# Neural-network predictions for possibly hypothetical materials (not calculations)

We ran ML-r2SCAN+rVV10 shifted to the HSE06 gap on KAgScCl6 (space group C2) and found that its direct absorption at 589 nm is 2 per μm. We ran ML-r2SCAN+rVV10 shifted to the HSE06 gap on C16H32O4 (space group P-1) and found that its direct absorption at 589 nm is 0 per μm. When Tl3Y2BiS6 (space group C2/m) is calculated with ML-r2SCAN+rVV10 shifted to the HSE06 gap, the direct absorption at 589 nm is 0 per μm. When CdSi3As4W2S5 (space group Pmmn) is calculated with ML-r2SCAN shifted to the HSE06 gap, the direct absorption at 589 nm is 2 per μm. We ran ML-r2SCAN+rVV10 shifted to the HSE06 gap on manganese nitrate (space group R3) and found that its direct absorption at 589 nm is 0 per μm. We ran ML-r2SCAN+U shifted to the HSE06 gap on SrLaBCuO6 (space group Cm) and found that its direct absorption at 589 nm is 25 per μm. We ran ML-r2SCAN+rVV10 shifted to the HSE06 gap on CsPaCl14 (space group P1) and found that its direct absorption at 589 nm is 0 per μm. We ran ML-r2SCAN shifted to the HSE06 gap on Rb3IBr2O9 (space group P-1) and found that its direct absorption at 589 nm is 0 per μm. When BH2P3O10 (space group P21/c) is calculated with ML-r2SCAN shifted to the HSE06 gap, the direct absorption at 589 nm is 0 per μm. When Ca2GaGeNO4 (space group Pca21) is calculated with ML-r2SCAN shifted to the HSE06 gap, the direct absorption at 589 nm is 0 per μm. We ran ML-r2SCAN+U shifted to the HSE06 gap on RaCrSn2F8 (space group C222) and found that its direct absorption at 589 nm is 0 per μm. When Cs4PdTe2Br2 (space group Cmmm) is calculated with ML-r2SCAN+rVV10 shifted to the HSE06 gap, the direct absorption at 589 nm is 1 per μm.